Estimates, from a fitted model

For each compound: ML-estimated enthalpy of formation from the elements [eV/atom]; ML-estimated thermal conductivity λ [W/(m K)]; ML-estimated Debye θ [K]; ML-estimated atomic volume [Å³ per atom]
Cs2F14Sb2Sr: -2.92 0.97 177 18.15
Mn(MoO4)2: -1.89 2.73 321 15.08
Nb0.9Ti0.93V0.1: -0.03 12.5 245 17.60
Na4Zr3Se16: -1.03 1.08 196 25.5
Fe5V2: -0.07 16.9 476 11.79
Cl10NiTi2: -1.56 1.15 202 24.6
F13HgLi6Zn3: -2.78 1.76 363 10.98
Na3BH6: -0.30 2.43 415 11.60
SPO5H3: -1.47 1.51 344 10.75
CuF6Pb2 [P-1]: -2.23 1.15 248 14.13
Ni0.8Ti0.2Si1.97: -0.37 28.6 548 13.72
CaDyOP: -2.62 3.48 388 19.16
Pd25Sc21: -0.90 33.7 286 17.66
CaO6Si2Sr: -3.41 2.85 538 12.91
FeO4Y2: -3.21 3.56 447 13.44
O2PdS: -0.87 8.0 251 15.22